Machine-learning estimates (not calculations):

* FeMg2Sn3 [Pmma]: ML-r2SCAN, quasi-harmonic to first order mean linear thermal expansion at 300 K by r2SCAN 18.9 10⁻⁶/K